Calculated results with some random noise added

When the ($\mathrm{Sc_{Hf}}$ + $\mathrm{Si_{Hf}}$) complex in baddeleyite-type HfO$_2$ is calculated with approximate DFT-HSE06, the binding energy of the complex (positive = bound) for $\mathrm{Sc_{Hf}}^{-}$ + $\mathrm{Si_{Hf}}^{-}$ → ($\mathrm{Sc_{Hf}}$-$\mathrm{Si_{Hf}}$)$^{2-}$ is 0.15 eV.